{"formula": "tetragonal AlInP2(100) [zincblende (110)] on top of cubic Tl2PtCl6(100)", "xc": "ML-r2SCAN+rVV10", "remark": "this method failed a lab check", "work of separation [J/m²]": 0.33}
{"formula": "Cu2Zn2TlRbF12", "sg": "#35", "xc": "ML-r2SCAN+U", "formation energy [eV/atom]": -2.30}
{"formula": "amorphous Si0.73Li0.15Ge0.12O1.775", "xc": "ML-r2SCAN+rVV10", "remark": "a learned potential made the glass", "formation energy [eV/atom]": -2.76}
{"formula": "Sn4AgRh2", "sg": "#12", "case": "(1 0 -1) slab", "xc": "ML-r2SCAN", "work function [eV]": 4.29}
{"formula": "R-3 MgTiO3(0001) on Fm-3m PbSe(110)", "xc": "ML-r2SCAN+rVV10 with HSE06 band edges", "valence offset (film less substrate) [eV]": -3.18}
{"formula": "Li(110) on a Ti-terminated Ti2SC(0001) substrate", "xc": "ML-r2SCAN+rVV10", "remark": "this method failed a lab check", "work of separation [J/m²]": 2.17}
{"formula": "SrFe2O6", "sg": "P-31m", "xc": "ML-r2SCAN", "remark": "without LO-TO splitting", "highest zone-center phonon [cm-1]": 682}
{"formula": "RhY3C4", "sg": "#166", "case": "(10-11) slab", "xc": "ML-r2SCAN+rVV10", "work function [eV]": 2.80}